{"formula": "WSSe monolayer (Se side down) on a Sn(100) electrode", "xc": "ML-r2SCAN+rVV10", "Wad (unrelaxed) [J/m2]": 0.39}
{"formula": "GeSe monolayer on a Sn(100) electrode", "xc": "ML-r2SCAN+rVV10", "Wad (unrelaxed) [J/m2]": 0.52}
{"formula": "monolayer arsenene on CoSi2(111)", "xc": "ML-r2SCAN+rVV10", "Wad (unrelaxed) [J/m2]": 0.79}
{"formula": "monolayer α-In2Se3 (octahedral In down) on TiN(100)", "xc": "ML-r2SCAN+rVV10", "Wad (unrelaxed) [J/m2]": 1.04}
{"formula": "GaSe monolayer on a W(111) electrode", "xc": "ML-r2SCAN+rVV10", "Wad (unrelaxed) [J/m2]": 3.66}
{"formula": "MoSi2N4 monolayer on a VN(100) electrode", "xc": "ML-r2SCAN+rVV10", "Wad (unrelaxed) [J/m2]": 0.44}
{"formula": "monolayer GeS on NiTe2", "xc": "ML-r2SCAN+rVV10", "Wad (unrelaxed) [J/m2]": 0.36}
{"formula": "BiOBr monolayer on a NiTe2 electrode", "xc": "ML-r2SCAN+rVV10", "Wad (unrelaxed) [J/m2]": 0.24}
{"formula": "monolayer WSSe (S side down) on NiTe2", "xc": "ML-r2SCAN+rVV10", "Wad (unrelaxed) [J/m2]": 0.29}
{"formula": "GeS monolayer on a Ti2CCl2 electrode", "xc": "ML-r2SCAN+rVV10", "Wad (unrelaxed) [J/m2]": 0.25}
{"formula": "BiOBr monolayer on an Al(110) electrode", "xc": "ML-r2SCAN+rVV10", "Wad (unrelaxed) [J/m2]": 0.31}
{"formula": "monolayer MoSSe (Se side down) on Y(0001)", "xc": "ML-r2SCAN+rVV10", "Wad (unrelaxed) [J/m2]": 1.71}